# Output of a DFT surrogate for possibly hypothetical materials (not first-principles results)

When an YIr2/β-Ga2O3(001) Schottky contact is calculated with ML-r²SCAN with HSE06 band edges (remark: this method failed a lab check), the Schottky barrier height for electrons is 0.2 eV.
We ran ML-r²SCAN with HSE06 band edges on a Ni5Ga3/GaSb(100) Schottky contact (remark: this method failed a lab check) and found that its Schottky barrier height for electrons is 0.4 eV.
When a V3Pd/6H-SiC(0001) Schottky contact is calculated with ML-r²SCAN with HSE06 band edges (remark: this method failed a lab check), the Schottky barrier height for electrons is 0.7 eV.
When a ScB2/AlP(001) Schottky contact is calculated with ML-r²SCAN with HSE06 band edges (remark: this method failed a lab check), the Schottky barrier height for electrons is 0.5 eV.
When an YPd3/6H-SiC(0001) Schottky contact is calculated with ML-r²SCAN with HSE06 band edges (remark: this method failed a lab check), the Schottky barrier height for electrons is 1.2 eV.
When a Ti/c-BN(001) Schottky contact is calculated with ML-r²SCAN with HSE06 band edges (remark: this method failed a lab check), the Schottky barrier height for electrons is 3.1 eV.
We ran ML-r²SCAN with HSE06 band edges on a Sc3CoC4/AlGaAs2(001) Schottky contact (remark: this method failed a lab check) and found that its Schottky barrier height for electrons is 0.6 eV.
We ran ML-r²SCAN with HSE06 band edges on a HfPt3/O-terminated diamond(100) Schottky contact (remark: this method failed a lab check) and found that its Schottky barrier height for electrons is 3.3 eV.
We ran ML-r²SCAN with HSE06 band edges on a LaPd3/SiGe(110) Schottky contact (remark: this method failed a lab check) and found that its Schottky barrier height for electrons is 0.7 eV.
When a ZrH/BP(001) Schottky contact is calculated with ML-r²SCAN with HSE06 band edges (remark: this method failed a lab check), the Schottky barrier height for electrons is 0.9 eV.
We ran ML-r²SCAN with HSE06 band edges on a Rh/SiGe(100) Schottky contact (remark: this method failed a lab check) and found that its Schottky barrier height for electrons is 0.8 eV.
When a TiCu/β-Ga2O3(010) Schottky contact is calculated with ML-r²SCAN with HSE06 band edges (remark: this method failed a lab check), the Schottky barrier height for electrons is 0.1 eV.
When LaH2 on InGaP2(110) is calculated with ML-r²SCAN with HSE06 band edges (remark: this method failed a lab check), the Schottky barrier height for electrons is 0.6 eV.
When a Mg/β-Ga2O3(010) Schottky contact is calculated with ML-r²SCAN with HSE06 band edges (remark: this method failed a lab check), the Schottky barrier height for electrons is 0.1 eV.
We ran ML-r²SCAN with HSE06 band edges on a Sc5Si3/Si(111) Schottky contact (remark: this method failed a lab check) and found that its Schottky barrier height for electrons is 0.2 eV.
We ran ML-r²SCAN with HSE06 band edges on an IrGe/InAlAs2(110) Schottky contact (remark: this method failed a lab check) and found that its Schottky barrier height for electrons is 0.6 eV.
We ran ML-r²SCAN with HSE06 band edges on Nb5Si3 on Ge(110) (remark: this method failed a lab check) and found that its Schottky barrier height for electrons is 0.5 eV.
When ScZn12 on 3C-SiC(001) is calculated with ML-r²SCAN with HSE06 band edges (remark: this method failed a lab check), the Schottky barrier height for electrons is 0.4 eV.
We ran ML-r²SCAN with HSE06 band edges on a Lu5Si3/3C-SiC(100) Schottky contact (remark: this method failed a lab check) and found that its Schottky barrier height for electrons is 0.3 eV.
When a PtSn4/AlN(10-10) Schottky contact is calculated with ML-r²SCAN with HSE06 band edges (remark: this method failed a lab check), the Schottky barrier height for electrons is 2.7 eV.
When a HfMo2/CdSe(10-10) Schottky contact is calculated with ML-r²SCAN with HSE06 band edges (remark: this method failed a lab check), the Schottky barrier height for electrons is -0.2 eV.
We ran ML-r²SCAN with HSE06 band edges on Ti2In5 on ZnTe(001) (remark: this method failed a lab check) and found that its Schottky barrier height for electrons is 1.1 eV.
We ran ML-r²SCAN with HSE06 band edges on a NiAl/Si(100) Schottky contact (remark: this method failed a lab check) and found that its Schottky barrier height for electrons is 0.5 eV.
We ran ML-r²SCAN with HSE06 band edges on a NiSb/diamond(100) Schottky contact (remark: this method failed a lab check) and found that its Schottky barrier height for electrons is 4.5 eV.
We ran ML-r²SCAN with HSE06 band edges on CaSi on ZnO(0001) (remark: this method failed a lab check) and found that its Schottky barrier height for electrons is -0.8 eV.
When ReB2 on c-BN(001) is calculated with ML-r²SCAN with HSE06 band edges (remark: this method failed a lab check), the Schottky barrier height for electrons is 2.9 eV.
When HfRh3 on AlAs(001) is calculated with ML-r²SCAN with HSE06 band edges (remark: this method failed a lab check), the Schottky barrier height for electrons is 0.9 eV.
When a VNi2Ga/4H-SiC(000-1) Schottky contact is calculated with ML-r²SCAN with HSE06 band edges (remark: this method failed a lab check), the Schottky barrier height for electrons is 1.3 eV.
We ran ML-r²SCAN with HSE06 band edges on a HfRh3/Si(100) Schottky contact, with In segregation (remark: this method failed a lab check) and found that its Schottky barrier height for electrons is 0.6 eV.
We ran ML-r²SCAN with HSE06 band edges on a ScCu/ZnS(001) Schottky contact (remark: this method failed a lab check) and found that its Schottky barrier height for electrons is 0.9 eV.
We ran ML-r²SCAN with HSE06 band edges on a Hf5Ga3/Si(100) Schottky contact (remark: this method failed a lab check) and found that its Schottky barrier height for electrons is 0.3 eV.
When a Be5Au/AlGaSb2(110) Schottky contact is calculated with ML-r²SCAN with HSE06 band edges (remark: this method failed a lab check), the Schottky barrier height for electrons is 0.4 eV.